Estimates, from a fitted model

For each compound: ML-estimated lattice constant a [Angstrom]; ML-estimated enthalpy of formation [eV/atom]; ML-estimated Debye temperature [kelvins]
MgAlRh4 [F-43m]: 6.066 -0.47 348
Sb3Te6P [#160]: 4.329 -0.11 164
AlZn3H3O6 [#176]: 7.55 -1.9 416
Li2SnPb [#194]: 4.353 -0.34 177
LaSiPd2.4Ir0.6 [#221]: 4.900 -0.9 234
LaNi3C [#221]: 4.200 -0.34 282
Au2Se [#224]: 5.347 -0.02 81.5
Dy2.4Y3.6RuBi2 [#189]: 8.70 -0.67 200
Rb3Mg2Cl7 [#139]: 4.803 -2.3 248
Hf2PtIr5B2 [#127]: 8.11 -0.78 319
LiBa2Ni2Cl9 [R-3m]: 7.54 -2.0 221
NaCaCoF6 [#163]: 5.649 -3.0 373
Tm2Ni1.691Te0.089In [P4/mbm]: 8.16 -0.60 251
TbGePb [#186]: 4.321 -0.65 200
Pt0.91Ni0.09 [#194]: 5.641 0.01 251
Cs8SnSb4 [#227]: 13.52 -0.58 107
AuZnNiPdPt [Fm-3m]: 4.069 -0.28 253
OSiGa [#129]: 3.734 -1.4 428
Li2AlAu [#216]: 6.145 -0.49 285
SrTbInCuO5 [#99]: 3.957 -2.5 397
Cs2KBF6 [#225]: 9.61 -3.2 213
CrHS2O8 [P-3]: 6.250 -1.6 414
NaH0.92Pb0.08 [#225]: 7.75 -0.24 373
Ca3ZrSb5 [#193]: 9.12 -0.9 253